According to ML-r2SCAN with spin–orbit coupling, Cs2MgZn2Sn2Te4Se4 in P-1 has a r2SCAN-calculated gap including spin-orbit effects of 1.4 eV.

At the ML-r2SCAN with spin–orbit coupling level, Y2Li2TeSe3 in Cm shows a r2SCAN-calculated gap including spin-orbit effects of 1.5 eV.

According to ML-r2SCAN with spin–orbit coupling, Sr3MgCl4F4 in P4mm has a r2SCAN-calculated gap including spin-orbit effects of 6.3 eV.

According to ML-r2SCAN with spin–orbit coupling, RbCs3Ag2Sb2 in Pm has a r2SCAN-calculated gap including spin-orbit effects of 1.4 eV.

At the ML-r2SCAN with spin–orbit coupling level, AgNi2F5 in Cmcm shows a r2SCAN-calculated gap including spin-orbit effects of 1.9 eV.

At the ML-r2SCAN with spin–orbit coupling level, C10H8O4Sb6 in P-1 shows a r2SCAN-calculated gap including spin-orbit effects of 1.5 eV.

According to ML-r2SCAN with spin–orbit coupling, N18H14O4S3 in P21 has a r2SCAN-calculated gap including spin-orbit effects of 4.8 eV.

At the ML-r2SCAN with spin–orbit coupling level, SrCa7Zr12O32 in Cm shows a r2SCAN-calculated gap including spin-orbit effects of 4.5 eV.

At the ML-r2SCAN with spin–orbit coupling level, cadmium tin arsenide in P-4m2 shows a r2SCAN-calculated gap including spin-orbit effects of 0.0 eV.

At the ML-r2SCAN with spin–orbit coupling level, FrAlAsPO7 in P-1 shows a r2SCAN-calculated gap including spin-orbit effects of 4.6 eV.

At the ML-r2SCAN with spin–orbit coupling level, KNa2B6O10Br in Pnma shows a r2SCAN-calculated gap including spin-orbit effects of 5.5 eV.

At the ML-r2SCAN with spin–orbit coupling level, Rb4SiSn9Te6O40 in R3 shows a r2SCAN-calculated gap including spin-orbit effects of 2.2 eV.